Estimates from a network trained on simulations for real and hypothetical materials (not first-principles results):

## Ba2Y2S5 [Pnma]
ML-HSE06 results
predicted band gap Eg: 2.68 eV

## SrMg2F6 [P-31m]
ML-DD-r2SCANH with spin-orbit coupling results
predicted band gap Eg: 11.26 eV

## Al2CuAgSe4 [P2]
ML-HSE06 results
predicted band gap Eg: 2.14 eV

## C12H14Cl2O2Sn [P21/c]
ML-HSE06 results
predicted band gap Eg: 4.28 eV

## RbZnH3 [P21/c]
ML-HSE06 results
predicted band gap Eg: 4.83 eV

## CsNaAgCl3 [P21/m]
ML-HSE06 with spin-orbit coupling results
predicted band gap Eg: 4.07 eV

## InAl3Te4 [Cm]
ML-HSEsol results
predicted band gap Eg: 1.52 eV

## RaIn2CuAg5B10O22 [P21]
ML-HSE06 results
predicted band gap Eg: 2.48 eV